Surrogate-model predictions

cubic HfO2(111)/SiC(100) [F-43m] stack by estimated r²SCAN+rVV10 -> work of separation 3.15 J/m²
Pt2B(0001)/KO(111) stack by estimated r²SCAN+rVV10 (remark: this method failed a lab check: work of separation) -> work of separation 0.74 J/m²
NdCd(110)/CoSn2(100) stack by estimated r²SCAN+rVV10 -> work of separation 1.85 J/m²
CoSn2(100)/HfMo2(111) stack by estimated r²SCAN+rVV10 -> work of separation 3.78 J/m²
Im-3 CoSb3(110) on F-43m YNiSb(110) by estimated r²SCAN+rVV10 -> work of separation 2.12 J/m²
Pm-3m NdHg(100) on Fm-3m Ir2P(110) by estimated r²SCAN+rVV10 -> work of separation 3.78 J/m²
HoTl(100)/TbHg(111) stack by estimated r²SCAN+rVV10 -> work of separation 2.56 J/m²
Zr2Si(101)/ZnSe2(110) stack by estimated r²SCAN+rVV10 (remark: this method failed a lab check: work of separation) -> work of separation 3.01 J/m²